Estimated by a model fitted to DFT

α-Al2O3 [R-3c], extra K atom between lattice sites directly beside the C_Al substitutional defect
functional: surrogate HSE06
remark: shallow levels aren't counted
+1/0 ionization level above the VBM: 4.44 eV

HfO2 [Pca21], Mg on Hf's site next to interstitial O
functional: ML-predicted HSE06
remark: shallow levels aren't counted
ε(0/-2) − E_V: 1.66 eV

zinc-blende GaAs [F-43m], lithium interstitial beside oxygen at an arsenic site
functional: ML-estimated HSE06
remark: shallow levels aren't counted
transition level for +2/0 relative to the VBM: 0.46 eV

monoclinic Ga2O3, complex of Sn substituting for Ga and W replacing a Ga atom
functional: surrogate HSE06
remark: shallow levels aren't counted
energy of the +4/+3 transition above the valence band top: 1.47 eV

wurtzite GaN, one Cu atom in an interstitial position in the first coordination shell of one Cd atom in place of a host Ga atom
functional: estimated HSE06
remark: shallow levels aren't counted
transition level above valence band (+1/0): 1.15 eV

silicon, extra Mn atom between lattice sites and the Co interstitial on neighbouring sites
functional: ML-HSE06
remark: shallow levels aren't counted
(+2/+1) level measured from the valence band maximum: 0.56 eV

Si2N2O [Cmc21], 1NN complex of the V_O defect with Ag on the Si sublattice
functional: ML-predicted HSE06
remark: shallow levels aren't counted
E(-1/-2) − E_VBM: 3.3 eV

InGaZnO4 [P2/m], Li_i interstitial beside tungsten replacing a zinc atom, an ordered alloy
functional: estimated HSE06
remark: shallow levels aren't counted
location of ε(+2/+1) above the valence band edge: 2.82 eV

bixbyite In2O3, N_O-Cl_i pair
functional: ML-predicted HSE06
remark: shallow levels aren't counted
+5/+4 level, VBM-referenced: 0.67 eV

diamond, As_C substitution next to an oxygen interstitial
functional: surrogate HSE06
remark: shallow levels aren't counted
ε(+1/-1) above the valence band maximum: 2.69 eV

wurtzite AlN, chlorine substituting for nitrogen next to a scandium atom occupying an aluminum site
functional: estimated HSE06
remark: shallow levels aren't counted
transition level above valence band (+1/0): 4.78 eV

hexagonal La2O3, indium at a lanthanum site next to zirconium in place of one lanthanum atom
functional: ML-estimated HSE06
remark: shallow levels aren't counted
thermodynamic -1/-2 level above the valence band: 4.92 eV

monoclinic ZrO2, substitutional Ba on the Zr sublattice paired with a H interstitial
functional: ML-predicted HSE06
remark: shallow levels aren't counted
transition level for +1/-1 relative to the VBM: 1.44 eV

rutile SnO2 [P42/mnm], Cl-on-O substitution immediately neighbouring Ba occupying one Sn site
functional: ML-predicted HSE06
remark: shallow levels aren't counted
thermodynamic +2/+1 level above the valence band: 0.34 eV

3C-SiC [F-43m], V_Si-Mn_i complex
functional: ML-estimated HSE06
remark: shallow levels aren't counted
E(+1/0) − E_VBM: 1.26 eV

rutile (TiO2), complex of substitutional Na on the Ti sublattice and a Be atom at an interstitial site
functional: ML-estimated HSE06
remark: shallow levels aren't counted
ε(+1/-1) referenced to the valence band edge: 0.73 eV

α-quartz SiO2 [P3221], vacancy of Si next to interstitial C
functional: ML-predicted HSE06
remark: shallow levels aren't counted
transition level above valence band (-2/-3): 7 eV

MgO [Fm-3m], Cl on the O site next to a vacant Mg site
functional: ML-estimated HSE06
remark: shallow levels aren't counted
transition level above valence band (0/-1): 0.86 eV

quartz-type GeO2, La on Ge's site next to P on O's site
functional: ML-estimated HSE06
remark: shallow levels aren't counted
ε(+4/+2) referenced to the valence band edge: 1.22 eV

hexagonal BN, 1NN complex of Al substituting for B with Cd at a site normally held by B
functional: surrogate HSE06
remark: shallow levels aren't counted
E(-1/-3) − E_VBM: 5.55 eV

tetragonal SrTiO3, complex of one Fe atom in an interstitial position and one B atom in place of a host Sr atom at nearest-neighbour separation
functional: ML-estimated HSE06
remark: shallow levels aren't counted
0/-1 charge-state transition energy above the VBM: 3.27 eV